Zr3N4 (Fd-3m), C on N's site
functional: ML-DD-RSH-CAM
remark: further charges may be stable
transition level ε(+/0) measured from the VBM: 0.72 eV

RbTmS2 (R-3m), Cl_S
functional: ML-HSE
remark: further charges may be stable; 4f levels left out
transition level ε(+/0) measured from the VBM: 3.22 eV

TiSnO3 (P2_1/m), Cl_O
functional: ML-r2SCAN+rVV10 with HSE06 band edges
remark: further charges may be stable
transition level ε(+/0) measured from the VBM: 2.02 eV

V2O5 (P2_1/m), O_i
functional: ML-HSE
remark: further charges may be stable
transition level ε(+/0) measured from the VBM: 1.95 eV

half-Heusler ZrRhBi, Mn_Rh
functional: ML-HSE
remark: further charges may be stable
transition level ε(+/0) measured from the VBM: 0.25 eV

Ce2AlInCu2Se6 (C2/c), Mg on Cu's site
functional: ML-r2SCAN with HSE06 band edges
remark: further charges may be stable
transition level ε(+/0) measured from the VBM: 1.46 eV

ordered Sn0.875Ge0.125O2 (Immm), B_Sn
functional: ML-HSE
remark: further charges may be stable
transition level ε(+/0) measured from the VBM: 0.55 eV

BaMgAsF (P4/nmm), Rh_Mg
functional: ML-DD-RSH-CAM
remark: further charges may be stable
transition level ε(+/0) measured from the VBM: 1.07 eV

rocksalt MgO, I_Mg
functional: ML-r²SCAN
remark: further charges may be stable
transition level ε(+/0) measured from the VBM: 3.89 eV

Zn2TiO4 (R-3), O_i
functional: ML-HSE
remark: further charges may be stable
transition level ε(+/0) measured from the VBM: 0.87 eV

Ca3WO6 (R-3), C_O
functional: ML-HSE
remark: further charges may be stable
transition level ε(+/0) measured from the VBM: 3.34 eV

ZnSiAs2 (I-42d), Vac_As
functional: ML-DD-RSH-CAM
remark: further charges may be stable
transition level ε(+/0) measured from the VBM: 0.50 eV

Na2MgH4 (I4/mmm), interstitial Mg
functional: ML-HSE
remark: further charges may be stable
transition level ε(+/0) measured from the VBM: 3.44 eV

AlN (P6_3mc), Vac_N
functional: ML-r2SCAN with HSE06 band edges
remark: further charges may be stable
transition level ε(+/0) measured from the VBM: 4.28 eV

Cu3P4S3Br3 (Pnma), H_i
functional: ML-r2SCAN with HSE06 band edges
remark: further charges may be stable
transition level ε(+/0) measured from the VBM: 0.73 eV

Ga4TiO8 (C2/m), H_i
functional: ML-DD-RSH-CAM
remark: further charges may be stable
transition level ε(+/0) measured from the VBM: 4.46 eV

TbWN3 (Iba2), Tb_N
functional: ML-HSE
remark: further charges may be stable; 4f levels left out
transition level ε(+/0) measured from the VBM: 2.17 eV

TiS2 (R-3m), Cl_S
functional: ML-r2SCAN+rVV10 with HSE06 band edges
remark: further charges may be stable
transition level ε(+/0) measured from the VBM: 0.61 eV

Cd3SnS5 (P4/nmm), H_i
functional: ML-DD-RSH-CAM
remark: further charges may be stable
transition level ε(+/0) measured from the VBM: 2.27 eV

HgZn2Se3 (Cc), Al_Zn
functional: ML-DD-RSH-CAM
remark: further charges may be stable
transition level ε(+/0) measured from the VBM: 1.88 eV

BiRuSe (P2_1/c), Sb_Se
functional: ML-HSE
remark: further charges may be stable
transition level ε(+/0) measured from the VBM: 0.15 eV

HGaO2 (R-3m), Cr on Ga's site
functional: ML-r2SCAN with HSE06 band edges
remark: further charges may be stable
transition level ε(+/0) measured from the VBM: 1.92 eV

Ni3(BO3)2 (Pnnm), interstitial O
functional: ML-HSE
remark: further charges may be stable
transition level ε(+/0) measured from the VBM: 0.57 eV

CsBaPO4 (P-1), O_i
functional: ML-HSE
remark: further charges may be stable
transition level ε(+/0) measured from the VBM: 0.96 eV

K2NaNbO4 (I-4), Sn on K's site
functional: ML-r2SCAN with HSE06 band edges
remark: further charges may be stable
transition level ε(+/0) measured from the VBM: 4.32 eV

Sc2O3 (Ia-3), F_O
functional: ML-HSE
remark: further charges may be stable
transition level ε(+/0) measured from the VBM: 5.20 eV

ordered Mg0.5Zn0.5Se (R3m), Li_Mg
functional: ML-DD-RSH-CAM
remark: further charges may be stable
transition level ε(+/0) measured from the VBM: 0.38 eV

IrSiP (P2_1/c), Vac_P
functional: ML-DD-RSH-CAM
remark: further charges may be stable
transition level ε(+/0) measured from the VBM: 0.48 eV

Sr4Ca11ZnO16 (C2/c), Sr vacancy
functional: ML-HSE
remark: further charges may be stable
transition level ε(+/0) measured from the VBM: 0.54 eV

Na2AgScF6 (R3), Vac_F
functional: ML-HSE
remark: further charges may be stable
transition level ε(+/0) measured from the VBM: 3.65 eV

monoclinic Bi4Ti3O12, Ca_Ti
functional: ML-HSE
remark: further charges may be stable
transition level ε(+/0) measured from the VBM: 0.48 eV

Bi10Mo3O24 (C2), Cl_O
functional: ML-r2SCAN with HSE06 band edges
remark: further charges may be stable
transition level ε(+/0) measured from the VBM: 2.63 eV